About these data: all values are estimated by a machine-learned model of the named method and are neither calculated nor measured. Some random noise has been added.

Estimated stepwise interstitial binding energy for an interstitial hydrogen atom trapped by the Sb2V complex in diamond cubic Si (Fd-3m) (remark: all defects neutral) (ML-predicted HSE): about 2.8 eV.
For reference, the ML-predicted HSE sequential binding energy (energy with which the preformed neutral cluster holds one further neutral interstitial) for the dopant-decorated vacancy Sb4V in diamond cubic Si (Fd-3m) after capturing the fluorine interstitial is 0.5 eV.
For the binding energy (positive if they attract) (between neutral defects) for nitrogen at an interstitial site adjacent to scandium at an interstitial site in wurtzite BeO (P6$_{3}$mc), the ML-predicted HSE value is 5.9 eV.
The ML-predicted r²SCAN functional places the best-site segregation energy for a single gold interstitial at the interface between TiGe2 and Si (111) (remark: an idealized interface) at -1.7 eV.
ML-predicted r²SCAN | Sc on Ge (110) with tellurium substituting for Ge at the interface (remark: an idealized interface) | dopant segregation energy | -3.0 eV
[ML-predicted HSE] The stepwise interstitial binding energy for a single zirconium interstitial added to a cluster of two Bi substituted next to a vacancy in Ge (remark: all defects neutral) is about 2.1 eV.
The complex binding energy for neutral defects (> 0 is attractive) for the V_{Ge}–Zr_{Ge} center in zinc-blende SiGe (ordered alloy structure), according to ML-predicted HSE, is 2.8 eV.
Note on Zr on Ge's site next to interstitial S in zinc-blende SiGe (F-43m, an ordered alloy): binding energy (positive if they attract) (between neutral defects) with ML-predicted HSE is 2.47 eV.
The ML-predicted r²SCAN number for the segregation energy (negative when the best interface site is more stable than a site inside the semiconductor) of indium substituting for Ge at the interface that Ge (001) forms with ZrSi2 (C49) (remark: an idealized interface) is about -0.76 eV.
For reference, the ML-predicted HSE binding energy for neutral defects (> 0 is attractive) for the lithium-arsenic pair (Li_i–As_In) in bixbyite In2O3 is about 0.50 eV.
For a system consisting of a pair made of an interstitial chlorine atom and vanadium at a substitutional site in Si, the ML-predicted HSE binding energy (positive if they attract) (between neutral defects) is 1.63 eV.
The solute segregation energy (energy with the dopant at its preferred interface site less that with it in the semiconductor) obtained with ML-predicted r²SCAN for substitutional carbon on the Ge site at the plane of contact between Pt and Ge (110) (remark: an idealized interface) is -1.1 eV.
Turning to the Cu3Au (111)/Al-ended Ti2AlN (0001) (211 MAX type) boundary decorated with 10.1 phosphorus atoms per square nanometre (remark: this method has passed no lab check, and failed one on pairs that react), the ML-predicted r2SCAN+rVV10 relaxed adhesion energy (work per area to split the interface, minimized over which surface keeps the impurity) amounts to 1.6 J m-2.
